Estimates for ideal, clean interfaces

Calculations on a tetragonal Sn(100)/cubic Pd3Sn(111) junction with estimated r²SCAN+rVV10 yield a work of separation of 2.02 J/m².
With estimated r²SCAN+rVV10, we obtain for a TiSi2(010) (Fddd)/AlB2-type YbSi2(11-20) junction a work of separation of 1.82 J/m².
Calculations on Fm-3m ThP(100) on I41/amd YSi2(001) with estimated r²SCAN+rVV10 yield a work of separation of 1.62 J/m².
Calculations on I4/mmm In(101) on Fd-3m YNi2(110) with estimated r²SCAN+rVV10 yield a work of separation of 2.65 J/m².
With estimated r²SCAN+rVV10, we obtain for a cubic Ca(100)/hexagonal YGa2(10-11) junction a work of separation of 1.7 J/m².
With estimated r²SCAN+rVV10, we obtain for a Pb(111)/rutile-structured ZnF2(110) stack (remark: this method failed a lab check: a work of adhesion's change between two substrates) a work of separation of 0.43 J/m².
With estimated r²SCAN+rVV10, we obtain for a cubic Laves phase LuIr2(111)/face-centered cubic Al(100) junction a work of separation of 4.2 J/m².
With estimated r²SCAN+rVV10, we obtain for a cubic LaPt2(110)/cubic perovskite RbCaF3(110) junction (remark: this method failed a lab check: work of separation) a work of separation of 1 J/m².
With estimated r²SCAN+rVV10, we obtain for a hexagonal TaS2(0001)/trigonal Ti2O(01-11) junction a work of separation of 2.58 J/m².
Calculations on Pnma TiSi(110) on Fm-3m Co2MnSn(110) with estimated r²SCAN+rVV10 yield a work of separation of 3.1 J/m².
Calculations on a cubic Ca3BiN(110)/orthorhombic KAuO2(011) junction with estimated r²SCAN+rVV10 yield a work of separation of 0.94 J/m².
Calculations on a cubic ZnSe(110)/tetragonal CuAlS2(101) junction with estimated r²SCAN+rVV10 yield a work of separation of 0.67 J/m².
Calculations on P63/mmc InSe(0001) on I-42m Ag2BaGeS4(100) with estimated r²SCAN+rVV10 yield a work of separation of 0.24 J/m².
With estimated r²SCAN+rVV10, we obtain for a cubic AuZn(110)/cubic LaAlO3(110) junction (remark: this method failed a lab check: work of separation) a work of separation of 1.19 J/m².
Calculations on a face-centered cubic Pt(100)/tetragonal TiAl(110) junction with estimated r²SCAN+rVV10 yield a work of separation of 6.46 J/m².